Surrogate-model predictions

Nb21S8 (100) [I4/m]/OsSi (100) [P213] by ML-estimated r2SCAN+rVV10 (remark: this method failed a lab check: work of separation) → work of separation 4.03 J/m²
CaAg (111) [Cmcm]/Ba2Nb5O9 (001) [P4/mmm] by ML-estimated r2SCAN+rVV10 → work of separation 1.81 J/m²
R-3m RbTmS2(10-14) on I4/mmm Th2N2Te(103) by ML-estimated r2SCAN+rVV10 → work of separation 1.16 J/m²
Tm (10-11) [P63/mmc]/YSb (100) [Fm-3m] by ML-estimated r2SCAN+rVV10 → work of separation 1.76 J/m²